Rough figures, taken from calculations and perturbed at random

formula, case, method, energy of the +1/-1 transition above the valence band top [eV]
alpha-Al2O3, first-neighbour pair formed by the F-on-O substitution and substitutional Y on the Al site, approximate HSE06, 6.89